Estimates from a network trained on simulations for possibly hypothetical materials (not simulated directly).

Compound	Symmetry	System	Method	Surface energy [J m⁻²]
orthorhombic intermetallic Fe2CoPt2Rh3	No. 58	(011)-oriented surface	ML-DFT-r2SCAN	2.22
orthorhombic manganese iron sulfide Mn2FeS4	No. 74	(011)-oriented surface	ML-DFT-r2SCAN	0.54
monoclinic Sn2Zn2As3P	No. 5	(001)-oriented surface	ML-r2SCAN+rVV10	0.85
monoclinic strontium hafnium phosphide SrHf2P3	No. 12	(80-1)-oriented surface	ML-DFT-r2SCAN	0.74
tetragonal intermetallic BaAgAu2Sn	No. 119	(116)-oriented surface	ML-DFT-r2SCAN	0.65
Ag2HgGeSeS3	Cm	(110) surface	ML-DFT-r2SCAN	0.30
tetragonal intermetallic CuAgPd7	No. 139	(301)-oriented surface	ML-DFT-r2SCAN	1.48
monoclinic barium scandium gallium oxide Ba2Sc4GaO9	No. 7	(010)-oriented surface	ML-DFT-r2SCAN	1.05